According to ML-r2SCAN+rVV10 with HSE06 band edges, a Fe (110) coating on ZnTiO3 (0001) has an electron barrier of 1.4 eV. At the ML-r2SCAN+rVV10 with HSE06 band edges level, a Ni (111) coating on SrF2 (111) shows an electron barrier of 3.5 eV. According to ML-r2SCAN+rVV10 with HSE06 band edges, a Nb (110) coating on BaO (001) has an electron barrier of -0.1 eV. According to ML-r2SCAN+rVV10 with HSE06 band edges, an In (101) coating on KTaO3 (110) has an electron barrier of -0.6 eV. At the ML-r2SCAN+rVV10 with HSE06 band edges level, a Nb (110) coating on Sc2Si2O7 (110) shows an electron barrier of 1.6 eV. At the ML-r2SCAN+rVV10 with HSE06 band edges level, a Na (110) coating on Li2CO3 (001) shows an electron barrier of 1.7 eV. According to ML-r2SCAN+rVV10 with HSE06 band edges, a Co (0001) coating on AlF3 (10−10) has an electron barrier of 2.9 eV. According to ML-r2SCAN+rVV10 with HSE06 band edges, In(101) on YAlO3(010) (orthorhombic perovskite structure) has an electron barrier of 3.5 eV. At the ML-r2SCAN+rVV10 with HSE06 band edges level, a NiAl (110) coating on Pb-terminated PbTiO3 (100) shows an electron barrier of 1.0 eV. According to ML-r2SCAN+rVV10 with HSE06 band edges, a Rh (001) coating on CaZrO3 (001) has an electron barrier of 2.3 eV. According to ML-r2SCAN+rVV10 with HSE06 band edges, a Bi (0001) coating on HfGeO4 (001) has an electron barrier of 1.7 eV. According to ML-r2SCAN+rVV10 with HSE06 band edges, a Ni (001) coating on Sr2TiO4 (001) has an electron barrier of 0.6 eV. According to ML-r2SCAN+rVV10 with HSE06 band edges, a Re (0001) coating on Li2SiO3 (100) has an electron barrier of 3.1 eV. According to ML-r2SCAN+rVV10 with HSE06 band edges, a Re (0001) coating on NaTaO3 (010) has an electron barrier of 0.3 eV. According to ML-r2SCAN+rVV10 with HSE06 band edges, RuAl(110) on In2O3(110) (bixbyite structure) has an electron barrier of -0.4 eV. According to ML-r2SCAN+rVV10 with HSE06 band edges, a Tl (0001) coating on YF3 (010) has an electron barrier of 3.1 eV.